According to ML-r²SCAN, Ca4Pd3Zn (space group Pmm2) has a bulk modulus B of 47.1 GPa. At the ML-r²SCAN level, Ag3In2Ge3P6 (space group I-43m) shows an average linear thermal expansion coefficient at 300 K of 10.8 ppm/K. At the ML-r²SCAN level, Mg3Cu2O4F2 (space group I4/mmm) shows a conduction-band effective mass of 1.49 m_0. At the ML-HSE06 level, VSi3AsW3 (space group Pnma) shows a predicted energy band gap of 0.00 eV. At the ML-r²SCAN level, the SiGe (100)/V3Pd interface shows an interfacial energy σ of 0.32 J m-2. According to ML-r2SCAN+rVV10 with HSE06 band edges, the ThNi2 (0001)/LiBr (100) interface (remark: this method failed a lab check) has an electron barrier height of 3.05 eV. According to ML-r2SCAN+rVV10, Sr7MgZr2Bi2O7 (space group P-1) has an effective mass of holes of 1.12 m_0. According to ML-HSE06 on a learned potential's paths, O migration by the vacancy mechanism in MgO (space group Fm-3m) (charge: -2, path: the easiest) has an E_mig of 2.32 eV. At the ML-r2SCAN+rVV10 level, BaSr15Se16 (space group Im-3m) shows a predicted energy band gap of 2.59 eV. At the ML-r²SCAN level, a-HfO2 with a Mg3Si metal gate (remark: a learned potential made the glass) shows a work per unit area to separate the interface without relaxation of 2.18 J m-2. At the ML-r2SCAN+rVV10 level, Ba2SbO2SI (space group P21/m) shows an effective mass of holes of 2.23 m_0. According to ML-r²SCAN, Ga3AgO6 (space group P2/m) has a static relative permittivity of 14.3. At the ML-HSE06 level, Ge32H28Cl2CuN4O2 (space group P-1) shows a predicted energy band gap of 1.11 eV. At the ML-r2SCAN+U level, TlTiSbO6 (space group P312) shows a bulk modulus B of 159 GPa. According to ML-r²SCAN, the Ti3ScN (11-22) surface (space group P63/mmc) has a specific surface energy of 1.92 J m-2. At the ML-HSE06+SOC level, the interface of In0.3125Ga0.6875As0.3125Sb0.6875 with In0.125Al0.875As0.125Sb0.875, pseudomorphic on GaSb(001) (remark: this method failed a lab check) shows a conduction-band edge of In0.125Al0.875As0.125Sb0.875 above that of In0.3125Ga0.6875As0.3125Sb0.6875 of 0.87 eV. At the ML-r²SCAN level, the AlN (000-1)/Pt3Te4 interface shows an interfacial energy σ of 1.96 J m-2. According to ML-r²SCAN, a neutral oxygen vacancy in ZnNi2SO6 (space group R3) (under oxygen-rich conditions) has an E_form of 3.49 eV. At the ML model of a dielectric-dependent hybrid+SOC level, the interface of Na0.5K0.5TaO3 with AgNbO3, pseudomorphic on SrTiO3(001) (remark: this method failed a lab check) shows a conduction-band edge of AgNbO3 above that of K0.5Na0.5TaO3 of -0.77 eV. At the ML-r²SCAN level, amorphous Si86Ti9Mg5 oxynitride with 39% N (remark: a learned potential made the glass) shows a form. energy of -2.12 eV per atom. At the ML-r²SCAN level, N in Pd at 900 K shows a grain boundary segregation free energy of -0.31 eV. At the ML-r2SCAN+rVV10 level, Al0.51Y0.49O1.5 glass (remark: a learned potential made the glass) shows an E-modulus of 121 GPa. At the ML model of a learned potential level, La0.51Si0.49OxNy glass (N/(N+O) = 0.34) shows a mass density (ρ) of 4.91 g cm⁻³. According to ML-r²SCAN, ZrN (space group Pca21) has a predicted energy band gap of 0.00 eV.